Machine-learning estimates (not simulated directly)

monoclinic C2H10N2O8P2Cd2 in C2/c, #15 | ML-r2SCAN+rVV10 | effective mass of a hole (m*_h): 6.1 mₑ